Estimates, from a fitted model

# ML-estimated modulus of elasticity [GPa]; ML-estimated thermal conductivity k [W/(m K)]; ML-estimated Debye temperature [K]
Al(FeS)2 | 118 4.32 390
Ga₀.₇Pd₀.₃ | 131 36.3 320
Er2Ge2Zn | 143 14.7 320
Mo₂As | 218 12.6 370
Ba2BNbO6 (Fm-3m) | 127 2.50 370
Ti₀.₁₉Ta₀.₈₁C | 525 42.5 640
Ti₀.₉₅In₀.₀₅ | 121 11.5 390
CuV₂O₄ | 144 3.59 490
MgSi₃ | 111 12.0 510
ZrSnO₄ | 234 11.7 550
B₄Si | 318 46.4 1100
V7Co6 | 199 19.9 440
CCo2Si2Tm2 | 198 6.9 390
CoSn₂F₂ | 86 11.7 270
Cs₀.₉₉K₀.₀₁PrGeSe₄ | 29.8 0.68 160
Nb6Fe7 | 239 8.0 420